# Output of a DFT surrogate for possibly hypothetical materials (not calculations)

## Ba₅HfMnIn₂Te₉ (Cmc2₁)
ML-r²SCAN+rVV10 results
ΔH_f: -1.43 eV/atom

## ZrCr5N3 (P21/m), neutral Zr vacancy, Zr-rich
ML-r²SCAN results
defect formation energy: 3.97 eV

## Ag2AuSc3O6 (P-3m1), Sc migration by the vacancy mechanism, charge: 3, path: the easiest
ML-HSE06 on a learned potential's paths results
migration energy ΔE_m: 1.98 eV

## Ge₃₀S₆Se₅₁Si₁₃ glass
an ML model of a learned potential results
density: 3.95 g/cm^3

## RaSr₃Ti₄O₁₂ (P4/mmm), (100) surface plane
ML-r²SCAN results
ionisation energy: 5.06 eV

## Ga₀.₆₂₅In₀.₃₇₅Sb/In₀.₄₃₇₅Al₀.₀₆₂₅Ga₀.₅As heterojunction, pseudomorphic on MgS₀.₅Se₀.₅(001)
ML-HSE06 with spin–orbit coupling results
remark: this method failed a lab check
valence band offset of the first layer with respect to the second layer: 1.08 eV

## Sr3Al4Ge4 (Immm), (017) surface
ML-r²SCAN results
vacuum work function: 3.44 eV

## Mo₃AsS₃ (Cmcm), neutral missing arsenic atom, As-rich
ML-r²SCAN results
defect formation energy: 2.48 eV